Surrogate-model predictions.

With ML-r²SCAN with HSE06 band edges, we obtain for a native oxygen interstitial in triclinic H8C15NClO5 (space group P-1) (in the growth that favours it most) (remark: further charges may be stable) a formation energy with the Fermi level at midgap of 1.46 eV.
Calculations on tetragonal Ca2TiGeO6 (space group P4/mmm) with ML-r2SCAN meta-GGA yield a bulk modulus K of 199 GPa.
With ML-G0W0 with spin-orbit coupling, we obtain for tetragonal Ca4As2O (space group I4/mmm) an estimated bandgap of 2.39 eV.
With ML-HSE06 + SOC, we obtain for the Al0.75Ga0.25As0.8125P0.1875/AlAs interface (substrate: InP(001)) (remark: this method failed a lab check) a VBM of the first layer relative to the second layer of 0.12 eV.